1. Ga3Ag4Sr2Ge (space group P-4m2, No. 115): ML-r2SCAN intraband plasma frequency 4.82 eV
2. BiZr (space group P4/nmm, No. 129): ML-r²SCAN+rVV10 intraband plasma frequency 4.26 eV
3. Au2Ca2La3P4 (space group Immm, No. 71): ML-r2SCAN intraband plasma frequency 2.14 eV
4. LaPdGaN (space group P4/nmm): ML-r2SCAN intraband plasma frequency 4.17 eV
5. Ga3CaLa (space group Cmcm, No. 63): ML-r2SCAN intraband plasma frequency 2.77 eV
6. ZrTi3S6 (space group R-3, No. 148): ML-r2SCAN intraband plasma frequency 2.07 eV
7. InCo2Ho (space group Pmma, No. 51): ML-r2SCAN intraband plasma frequency 2.85 eV
8. Sc3MoN4 (space group C2/m): ML-r2SCAN intraband plasma frequency 2.01 eV